Machine-learning estimates, not calculations

With estimated HSE06, we obtain for the nearest-neighbour pair of the Sb_Sc substitutional defect and the Be-on-Sc substitution in cubic Sc2O3 (Ia-3) (remark: shallow levels aren't counted) a -1/-3 thermodynamic level (from VBM) of 5.22 eV.
Calculations on Ti occupying one Mo site as a nearest neighbour of a single Li atom replacing Mo in bulk 2H-MoS2 with ML-HSE06 (remark: shallow levels aren't counted) yield an energy of the -1/-2 transition above the valence band top of 0.69 eV.
Calculations on Re on Si's site next to a vacancy of N in β-Si3N4 with ML-HSE06 yield a neutral binding energy of 3.09 eV.
With ML-HSE06, we obtain for a complex of substitutional Cl on the O sublattice and a Ta_Al substitution in θ-Al2O3 an energy gain upon Cl_O(+1) + Ta_Al(-1) → Cl_O–Ta_Al(0) of 1.29 eV.
With surrogate HSE06, we obtain for a complex of Sc substituting for W and interstitial Ni in 2H-WS2 a binding energy of the pair in charge state 0 of 0.84 eV.
Calculations on interstitial Be [+2] in ZrSiO4 (I41/amd) (zircon-type) with ML-r2SCAN yield a migration enthalpy of 0.4 eV.
Calculations on migration of interstitial nitrogen in HfO2 (Pca21) (polar orthorhombic, charge -3) with estimated r2SCAN yield a kinetic barrier to long-range diffusion of 1.3 eV.
Calculations on Li at an interstitial site paired with one Cu atom in place of a host Ga atom at nearest-neighbour distance in monoclinic Ga2O3 with ML-predicted HSE06 (remark: shallow levels aren't counted) yield a +1/0 thermodynamic level (from VBM) of 1.24 eV.